These calculated values have been blurred a little, so none is exact.

Within the approximate HSE06 approximation, the energy at the As site in bulk Al0.25Ga0.75As relative to the main interface site for Bi substituting for As at the Al0.25Ga0.75As/GaAs(001) heterointerface (sheet concentration of 1.56×10¹⁴ atoms/cm²) takes the value about 0.1 eV.
For a substitutional Si impurity (Al or Ga site) at the AlN/GaN(0001) interface (sheet concentration of 2.85×10¹⁴ atoms/cm²), we find the approximate HSE06 energy with respect to the main interfacial site when replacing gallium in the first atomic layer of GaN to be 0.13 eV.
The energy at the substitutional site in the second Ge atomic layer relative to the main interface site obtained with approximate r²SCAN for Mg in place of Ge or Si at the interface of Ge on Si(001) (1.69×10¹⁴ per cm²) is about 0.06 eV.
Within the approximate r²SCAN approximation, the energy change on moving the impurity from the main interface site to the gallium site in the eighth atomic layer of GaSb for Zn substituting for Ga at the InAs/GaSb(001) heterointerface (sheet concentration of 1.33×10¹⁴ atoms/cm²) takes the value 0.0 eV.
With exchange and correlation described by approximate HSE06, the energy at the As site in bulk GaAs relative to the main interface site for Sb in place of As at the interface of Al0.5Ga0.5As on GaAs(001) (1.56×10¹⁴ per cm²) is about -0.07 eV.
In the case of C in place of Ge or Si at the interface of Ge on Si(111) (1.95×10¹⁴ per cm²), the energy change on moving the impurity from the main interface site to a substitutional site in the silicon interior from approximate r²SCAN is about 0.1 eV.
At the approximate HSE06 level, the energy at the Si site in bulk Si0.5Ge0.5 relative to the main interface site for the Si0.5Ge0.5/Si(111) heterostructure with an interfacial Ge or Si atom replaced by Zn (sheet concentration of 1.95×10¹⁴ atoms/cm²) (remark: the alloy is an ordered stand-in) is -0.1 eV.
For reference, the approximate HSE06 interstitial site energy in the bulk-like region of Si0.75Ge0.25, referenced to the main interfacial site for interstitial Cl at the Si0.75Ge0.25/Si(001) interface (sheet concentration of 1.69×10¹⁴ atoms/cm²) (remark: the alloy is an ordered stand-in) is about 0.04 eV.
The value we adopt for the approximate r²SCAN ΔE (substituting for Ga in GaAs atomic layer 2, relative to the main interface site) of a substitutional Sn impurity (Al or Ga site) at the AlAs/GaAs(001) interface (sheet concentration of 1.56×10¹⁴ atoms/cm²) is 0.11 eV.
For reference, the approximate r²SCAN solute energy relative to the main interface site (Si site, third atomic layer on the Si side) for the Si0.5Ge0.5/Si(001) heterostructure with an interfacial Ge or Si atom replaced by Al (sheet concentration of 1.69×10¹⁴ atoms/cm²) (remark: the alloy is an ordered stand-in) is about 0.27 eV.
Going by approximate HSE06, the ΔE (substituting for Si in Si0.5Ge0.5 atomic layer 2, relative to the main interface site) for the Si0.5Ge0.5/Si(110) heterostructure with an interfacial Ge or Si atom replaced by Tl (sheet concentration of 1.19×10¹⁴ atoms/cm²) (remark: the alloy is an ordered stand-in) should be 0.0 eV.
Evaluating the ΔE (substituting for In in In0.25Ga0.75N atomic layer 2, relative to the main interface site) for Cd in place of Ga or In at the interface of In0.25Ga0.75N on GaN(0001) (2.85×10¹⁴ per cm²) (remark: a nearly equal site gives another shift) with approximate HSE06 gives 0.0 eV.
Using approximate r²SCAN, we find that the ΔE (substituting for In in In0.5Ga0.5P atomic layer 2, relative to the main interface site) for zinc incorporated on aluminum, gallium or indium sites at the interface between In0.5Al0.5P and the In0.5Ga0.5P(001) substrate (sheet concentration of 1.55×10¹⁴ atoms/cm²) is about 0.05 eV.
